According to ML-DFT-r2SCAN, Sc4MgFe2Ga in R-3m has an estimated Eg of 0.00 eV. According to ML-r2SCAN+rVV10, ThCsSbS in R3m has an estimated Eg of 0.84 eV. At the ML-r2SCAN+rVV10 level, Mn2Y2O3S2 in I4/mmm shows an estimated Eg of 1.29 eV. According to ML-DFT-r2SCAN, PdNiF4 in C2/m has an estimated Eg of 1.27 eV. At the ML-DFT-r2SCAN level, IrCo3In2 in R-3m shows an estimated Eg of 0.00 eV. According to ML-DFT-r2SCAN, ordered Sr4BeSn0.5Si2.5La2O14 in P-4 has an estimated Eg of 4.81 eV. At the ML-DFT-r2SCAN level, Al5V2Ge in P-4m2 shows an estimated Eg of 0.00 eV. According to ML-r2SCAN0, LaBa2NaF8 in I-4m2 has an estimated Eg of 7.71 eV. According to ML-r2SCAN+U, Ti6Li11O18 in P21/m has an estimated Eg of 0.59 eV. At the ML-DFT-r2SCAN level, Fe4Si3 in R-3 shows an estimated Eg of 0.00 eV. At the ML-r2SCAN+rVV10 level, Rb3SbSeS3 in R3c shows an estimated Eg of 2.43 eV. According to ML-r2SCAN+U+rVV10, SnNiTi2TeP2O15 in P-1 has an estimated Eg of 2.64 eV. At the ML-DFT-r2SCAN level, Mg2Ba3 in R-3 shows an estimated Eg of 0.00 eV. According to ML-DFT-r2SCAN, BaSrAl4Si4 in P-4m2 has an estimated Eg of 0.00 eV. At the ML-r2SCAN+U+rVV10 level, CrI2·2H2O in C2/m shows an estimated Eg of 1.21 eV. According to ML-DFT-r2SCAN, AuZnRbS2 in Cccm has an estimated Eg of 2.35 eV. According to ML-r2SCAN+rVV10, HXe2F10P in I4/mcm has an estimated Eg of 3.79 eV. At the ML-DFT-r2SCAN level, ordered Ti2Ge0.5Si0.5 in P4/mcc shows an estimated Eg of 0.00 eV. According to ML-r2SCAN+U, Ta2Ti24O53 in C2 has an estimated Eg of 2.52 eV. At the ML-DFT-r2SCAN level, Mg3ZnTe4 in I-42m shows an estimated Eg of 2.66 eV. At the ML-DFT-PBEsol level, FeNa3O in Pm-3m shows an estimated Eg of 0.00 eV. According to ML-r2SCAN+rVV10, Pt4Ge3As2Te3 in R3 has an estimated Eg of 0.15 eV. At the ML-r2SCAN+U level, CaNi3(CO3)4 in R32 shows an estimated Eg of 3.86 eV. According to ML-DFT-r2SCAN, La2CuTi3O10 in I-4m2 has an estimated Eg of 1.04 eV. At the ML-DFT-r2SCAN level, Au3Mo14Fe20Ga13In in P3m1 shows an estimated Eg of 0.00 eV. At the ML-r2SCAN+U level, Ge3V4O16 in I-42d shows an estimated Eg of 2.78 eV. At the ML-DFT-r2SCAN level, Bi24O7N20 in P-31m shows an estimated Eg of 0.00 eV. According to ML-DFT-PBEsol, Ag3Mn3VS8 in C2/m has an estimated Eg of 0.00 eV. According to ML-DFT-r2SCAN, ScZr2Pt3SnGeBi in Imm2 has an estimated Eg of 0.87 eV. At the ML-DFT-r2SCAN level, Au3PdMo7V in P42mc shows an estimated Eg of 0.00 eV. At the ML-DFT-r2SCAN level, Mn4WHf in F-43m shows an estimated Eg of 0.00 eV. At the ML-r2SCAN+U level, Ga4Co3Cu6Ag2BO16 in P-3m1 shows an estimated Eg of 1.42 eV.